This document contains no calculations or measurements, only machine-learned estimates of what each named method would give. Some random noise has been added.

The association energy (isolated defects minus complex) for neutral pair from neutral constituents for Pd incorporated on the N sublattice next to an Ag interstitial in sinoite (disilicon dinitride oxide), according to surrogate HSE06, is 4.1 eV.
At the surrogate HSE06 level, the interstitial detachment energy (cost of moving the added interstitial far from the cluster, all species neutral) for an interstitial molybdenum atom trapped by a complex of one vacancy and four Sb on adjoining lattice sites in germanium is about 1.7 eV.
Applied to an interface between Zr₂Ag (relaxed from COD 1509570) and Si(001) containing one sodium atom in an interstitial position (remark: an idealized interface), surrogate r2SCAN gives the best-site segregation energy as -1.7 eV.
For the Pt–W complex (Pt(Ga)–Wᵢ) in alpha-GaN, the Eb (positive = bound) for neutral pair from neutral constituents at the surrogate HSE06 level of theory is 4.7 eV.
Within the surrogate r2SCAN approximation, the dopant segregation energy for a single manganese interstitial at the interface that Si(111) forms with V₃B₂ (relaxed from COD 1510850) (remark: an idealized interface) takes the value -3.62 eV.
Using surrogate HSE06, we find that the binding energy Eb (neutral defects, positive if bound) for the Ga_Ge–O_Ge pair in α-Ge is 0.92 eV.
